A fitted model's guesses for possibly hypothetical materials:

Task: estimate the ML-HSE06+SOC result for Si0.4375Ge0.53125Sn0.03125/In0.1875Al0.8125As0.625P0.375 on Ge(110) (remark: this method failed a lab check).
Answer: conduction-band offset (In0.1875Al0.8125As0.625P0.375 minus Si0.4375Ge0.53125Sn0.03125) 0.12 eV

Q: What does ML-HSE06+SOC give for the InxGa1−xAs (x = 0.125)/GaAs1−xSbx (x = 0.1875) heterojunction on GaAs(001) (remark: this method failed a lab check)?
A: The conduction-band offset (GaAs0.8125Sb0.1875 minus In0.125Ga0.875As) is 0.14 eV.

Q: What does ML-HSE06+SOC give for Zn0.75Cd0.25S0.625Te0.375/GaAs on InP(001) (remark: this method failed a lab check)?
A: The conduction-band offset (GaAs minus Zn0.75Cd0.25S0.625Te0.375) is -0.33 eV.

Task: estimate the ML-HSE06+SOC result for the In0.125Al0.875As0.25Sb0.75/InAs1−xSbx (x = 0.25) heterojunction on InAs(001) (remark: this method failed a lab check).
Answer: conduction-band offset (InAs0.75Sb0.25 minus In0.125Al0.875As0.25Sb0.75) -1.25 eV

Task: estimate the ML-HSE06+SOC result for the GaAs1−xPx (x = 0.0625)/In0.625Al0.3125Ga0.0625As heterojunction on InP(110) (remark: this method failed a lab check).
Answer: conduction-band offset (In0.625Al0.3125Ga0.0625As minus GaAs0.9375P0.0625) 0.25 eV

Q: What does ML-HSE06+SOC give for the AlxGa1−xN (x = 0.3125)/In0.125Al0.375Ga0.5N heterojunction on In0.1875Ga0.8125N(0001) (remark: this method failed a lab check)?
A: The conduction-band offset (In0.125Al0.375Ga0.5N minus Al0.3125Ga0.6875N) is -0.22 eV.

Q: What does ML-HSE06+SOC give for GaAs/In0.25Al0.25Ga0.5As on InP(001) (remark: this method failed a lab check)?
A: The conduction-band offset (In0.25Al0.25Ga0.5As minus GaAs) is 0.13 eV.

Task: estimate the ML-HSE06+SOC result for the In0.6875Al0.25Ga0.0625P/AlSb heterojunction on CdS0.5Te0.5(001) (remark: this method failed a lab check).
Answer: conduction-band offset (AlSb minus In0.6875Al0.25Ga0.0625P) 0.79 eV